These calculated values have been blurred a little, so none is exact.

For the rigid work of separation for the interface between Y3Ni and a-SiO2 (remark: a learned potential made the glass), the approximate DFT-r2SCAN value is about 3.4 J/m^2.
The (2+/+) double donor level above the valence band obtained with approximate PBE0 for the N–vacancy complex (N_O–V_Ga) in InGaZnO4 (P2/m, monoclinic, chemically ordered alloy) (remark: the host may rearrange around N_O–v_Ga(+2); the host may rearrange around N_O–v_Ga(+1)) is 2.2 eV.
The approximate DFT-r2SCAN result for the interface segregation energy with respect to a bulk-like site in In0.5Ga0.5P of Mg in place of Ga or In at the interface of In0.5Ga0.5P on GaAs(001) (1.56×10¹⁴ per cm²) is -0.14 eV.
Within the approximate r2SCAN+rVV10 with HSE06 band edges approximation, the electron barrier from PtTeSe into ZrSeS for a vertical ZrSeS/PtTeSe heterostructure of monolayers takes the value 0.0 eV.
What does approximate DFT-HSE06 give for the complex binding energy for neutral defects (positive means attraction) of As on N's site next to Ge on Ga's site in wurtzite GaN (P63mc)? 0.1 eV.
